crystal, space group, functional, result
MgMnHgF6, P-31c, ML-r²SCAN+U and HSE06, clamped-ion dielectric permittivity ε(∞) 2.37
GdO₁₃PSe₂V₂, P2₁/m, ML-r2SCAN, clamped-ion dielectric permittivity ε(∞) 3.81
RbNdTe2S4O4, C2/c, ML-r2SCAN, clamped-ion dielectric permittivity ε(∞) 5.07
Ga₂O₇Si₂, P2₁/c, ML-r2SCAN, electronic dielectric permittivity εel (r2SCAN meta-GGA) 3.03
strontium tungsten oxide Sr₂WO₅, P2₁/c, ML-HSE06, clamped-ion dielectric permittivity ε(∞) 3.77
lanthanum gallium selenide LaGaSe₂, P2₁/m, ML-r2SCAN, clamped-ion dielectric permittivity ε(∞) 11.6
F₂Na₂OZn, Cmc2₁, ML-r²SCAN and HSE06, clamped-ion dielectric permittivity ε(∞) 2.17
barium yttrium niobium sulfide Ba₂YNbS₆, P1, ML-r2SCAN, electronic dielectric permittivity εel (r2SCAN meta-GGA) 8.1